ML estimates for possibly hypothetical materials (not calculations).

| formula | symmetry | theory | colour CIELAB (L*) |
|---|---|---|---|
| ordered Hf0.4Ti0.6Be2 | Cmmm | ML-r2SCAN | 77.1 |
| Ca3Sn4Ge | I4/mcm | ML-r2SCAN | 81.1 |
| OsS2V | P63/mmc | ML-r2SCAN | 76.7 |
| Al10BaY | Pmmm | ML-r2SCAN | 87.6 |
| AlSn3Sr2 | R-3m | ML-r2SCAN | 80.1 |
| La4Ga12Ir3Pd3Au2 | P2/m | ML-r2SCAN | 77.4 |
| CaGa7Mg9Y12 | Cm | ML-r2SCAN | 80.0 |
| BaGa3Sr | Pm-3m | ML-r2SCAN | 76.5 |
| Ba2IrSc | R3m | ML-r2SCAN+rVV10 | 72.0 |
| FeGa2Zn3 | C2/m | ML-r2SCAN | 81.5 |
| LiPd6Pt | P4/mmm | ML-r2SCAN | 86.2 |
| Au6La2Zn7Zr4 | P-3m1 | ML-r2SCAN | 79.6 |
| GeRh5V2 | Pbam | ML-r2SCAN | 83.5 |
| Al12B | Im-3 | ML-r2SCAN | 94.6 |
| Ba2Cu5Si4 | Fmmm | ML-r2SCAN | 74.1 |
| Au5La5Rh2 | C2/m | ML-r2SCAN | 76.0 |
| ordered Al0.25In0.75Sn | P-1 | ML-r2SCAN | 92.2 |
| Ca3Pt2Fe9 | Immm | ML-r2SCAN | 78.6 |
| GaPt | Pnma | ML-r2SCAN | 76.7 |
| Co2Ni3Pt2Ru3Ta10 | P4/mbm | ML-r2SCAN | 79.2 |
| SrPd3Zn9 | C2/m | ML-r2SCAN | 87.2 |
| Sr7Mg5Ag4Ir18 | Immm | ML-r2SCAN | 81.1 |
| La4PdSn2 | C2/m | ML-r2SCAN | 75.3 |
| AuLa3Sn3Y2Zn2 | Amm2 | ML-r2SCAN | 75.8 |